Within ML-r²SCAN+rVV10, CsSbSeO2 [P-1] is found to have a hole mass of 4.9 m_e.

Sr2SiSe2S2 [P21/m] was studied in ML-r²SCAN+rVV10, where its hole mass equals 0.76 m_e.

Within ML-r²SCAN+rVV10, Pb2CdO2IBr [Cm] is found to have a hole mass of 1.18 m_e.

rhombohedral CdHgS₂ [R3m] was studied in ML-HSE06 with spin–orbit coupling, where its hole mass equals 0.80 m_e.

tetragonal Sr₈P₂Se₃SCl₂ [I4/mmm] was studied in ML-r²SCAN+rVV10, where its hole mass equals 0.73 m_e.

orthorhombic ThAuNaTe₃ [Cmcm] was studied in ML-r²SCAN+rVV10, where its hole mass equals 0.62 m_e.

triclinic V₂KO₅ [P-1] was studied in ML-r²SCAN+U, where its hole mass equals 8.1 m_e.

RbUTaS6 [P312] was studied in ML-r²SCAN+rVV10, where its hole mass equals 1.46 m_e.

Within ML-r²SCAN+rVV10, triclinic C₂₀H₁₃IO₂S [P-1] is found to have a hole mass of 7.5 m_e.

Within ML-r²SCAN+rVV10, tetragonal AgCsBrCl [P4/nmm] is found to have a hole mass of 1.46 m_e.

monoclinic Ti₉GeO₂₀ [C2/m] was studied in ML-r2SCAN, where its hole mass equals 2.17 m_e.

Within ML-r2SCAN, monoclinic Nd(OH)₂Cl (neodymium hydroxychloride) [P2₁/m] is found to have a hole mass of 1.77 m_e.

rhombohedral CaZnC₂O₆ [R-3] was studied in ML-r2SCAN, where its hole mass equals 3.3 m_e.

tetragonal Cd₂Mg₄K₉Sb₃O₁₈ [I4₁22] was studied in ML-r2SCAN, where its hole mass equals 3.5 m_e.

Within ML-r²SCAN+rVV10, monoclinic ZnTlCsTe₂S [C2/m] is found to have a hole mass of 0.72 m_e.

AgTaTeO6 [P-31c] was studied in ML-r2SCAN, where its hole mass equals 1.87 m_e.

AgCoPdO4 [Imma] was studied in ML-r²SCAN+U, where its hole mass equals 3.7 m_e.

cubic Si₉Hg₃Ru₂C₁₁ [Pm-3n] was studied in ML-HSE06, where its hole mass equals 0.70 m_e.

C12H8I2N4Ni [P21/c] was studied in ML-r²SCAN+rVV10, where its hole mass equals 2.93 m_e.

Within ML-r2SCAN, Li3OBr [Pm-3m] is found to have a hole mass of 1.85 m_e.

Within ML-r2SCAN, BeBPSO8 [P2] is found to have a hole mass of 7.9 m_e.

Within ML-r²SCAN+rVV10, monoclinic C₈H₁₂BrN₃O₃I [P2₁] is found to have a hole mass of 9.0 m_e.

Within ML-r2SCAN, orthorhombic ScAg₂O₂F [Pmmn] is found to have a hole mass of 1.85 m_e.

Within ML-r²SCAN+rVV10, triclinic Ge₄SeS₃ [P-1] is found to have a hole mass of 0.74 m_e.

Within ML-r2SCAN, triclinic BiTl₂PrSe₃O₉ [P-1] is found to have a hole mass of 3.11 m_e.

Within ML-r2SCAN, Cs3Sr2PaO6 [C2/m] is found to have a hole mass of 3.16 m_e.

monoclinic LaK₃I₆ [C2] was studied in ML-r²SCAN+rVV10, where its hole mass equals 4.5 m_e.

Within ML-r²SCAN+rVV10, triclinic H₁₇C₂₈BrN₄O₄ [P-1] is found to have a hole mass of 7.3 m_e.

rhombohedral InRb₂FrCl₆ [R3] was studied in ML-r²SCAN+rVV10, where its hole mass equals 16.7 m_e.

monoclinic RaTiAs₂O₈ [C2/m] was studied in ML-r2SCAN, where its hole mass equals 3.17 m_e.

ZrTcF6 [C2/m] was studied in ML-r²SCAN+U, where its hole mass equals 11.2 m_e.

Within ML-r2SCAN, tetragonal PuHgLiO₅ [P4/n] is found to have a hole mass of 4.0 m_e.